Properties predicted by machine learning for known or invented materials (not simulated directly)

Ta₃La₇O₁₈ (P1, no. 1), Ta-site vacancy (V_{Ta}), in the growth that favours it most by ML-r2SCAN with HSE06 band edges (remark: further charges may be stable) => E_form (E_F at midgap) 2.51 eV
pyrochlore Ta₂Cd₂O₇, at 300 K by ML-r²SCAN => k_L (no isotope scattering) 1.95 W/(m K)